Surrogate-model predictions for known or invented materials (not calculations)

Formula, Space group, Functional, Spectral reflectance R(λ) at 450 nm [%]
Ce8CoGa3, P63mc, ML-DFT (r2SCAN), 56.9